ML estimates (not calculations):

With ML-r²SCAN shifted to the HSE06 gap, we obtain for AsO₄RbV (space group P-1) an onset of direct absorption at 10 per μm of 4.37 eV.
With ML-r²SCAN shifted to the HSE06 gap, we obtain for calcium yttrium oxoborate (space group Cm) an onset of direct absorption at 10 per μm of 7.53 eV.
Calculations on Cr₃K₃O₈Si (space group R-3m) with ML-r²SCAN+U shifted to the HSE06 gap yield an onset of direct absorption at 10 per μm of 5.58 eV.
Calculations on CaBiInS₄ (calcium bismuth indium sulfide) (space group C2/m) with ML-r²SCAN+rVV10 shifted to the HSE06 gap yield an onset of direct absorption at 10 per μm of 3.03 eV.
Calculations on NaLaTe₂ (sodium lanthanum telluride) (space group R-3m) with ML-r²SCAN shifted to the HSE06 gap + SOC yield an onset of direct absorption at 10 per μm of 2.68 eV.
Calculations on H₁₃P₁₆Zn (space group P-1) with ML-r²SCAN+rVV10 shifted to the HSE06 gap yield an onset of direct absorption at 10 per μm of 3.37 eV.
Calculations on CsMnScTe₃ (cesium manganese scandium telluride) (space group Cmcm) with ML-r²SCAN+rVV10 shifted to the HSE06 gap yield an onset of direct absorption at 10 per μm of 2.33 eV.
Calculations on CdFeLaMgO₆ (space group Pc) with ML-r²SCAN+U shifted to the HSE06 gap yield an onset of direct absorption at 10 per μm of 2.25 eV.
Calculations on KPaCl₆ (potassium protactinium chloride) (space group P3m1) with ML-r²SCAN+rVV10 shifted to the HSE06 gap yield an onset of direct absorption at 10 per μm of 4.46 eV.
Calculations on CeFeNaO₆Tl₂ (space group R-3) with ML-r²SCAN shifted to the HSE06 gap yield an onset of direct absorption at 10 per μm of 1.89 eV.
Calculations on RbHgBiBr₆ (rubidium mercury bismuth bromide) (space group P312) with ML-r²SCAN shifted to the HSE06 gap + SOC yield an onset of direct absorption at 10 per μm of 3.28 eV.
Calculations on As₄CdGa₄Se (space group R3m) with ML-r²SCAN shifted to the HSE06 gap yield an onset of direct absorption at 10 per μm of 2.60 eV.